| Formula | Space group | Case | Method | Remark | Result |
|---|---|---|---|---|---|
| TlNiCeBr6 | P312, trigonal | - | ML-r²SCAN shifted to the HSE06 gap + spin-orbit coupling | - | predicted onset above band gap 0.24 eV |
| BaAgAs2 | Pnma, orthorhombic | - | ML-r2SCAN meta-GGA | - | states at Fermi level 0.53 per eV per atom |
| Mg16AlGaPd2Au2 | Pmm2, orthorhombic | - | ML-r2SCAN meta-GGA | - | universal anisotropy index 0.5 |
| film of Ru (0001) on matlockite-type BiOCl (001) | - | - | ML-r²SCAN+rVV10 | this method failed a lab check | contact angle 144 degrees |
| C5H4N2O7U | P21/c, monoclinic | - | ML-r²SCAN+rVV10 shifted to the HSE06 gap | - | birefringence at long wavelengths 0.22 |
| La2Br3Cl3 | P-6, hexagonal | - | ML-r²SCAN+rVV10 shifted to the HSE06 gap | - | refractive index at 589 nm (along c) 2.0 |
| BaCa3WN4 | P-1, triclinic | at 300 K | ML-r2SCAN meta-GGA | - | median free path (heat carriers) 36 nm |
| Li22Ag5Ir3Pd3F42 | P42nm, tetragonal | - | ML-r²SCAN + spin-orbit coupling | - | conduction spin splitting coefficient α 0.072 eV Å |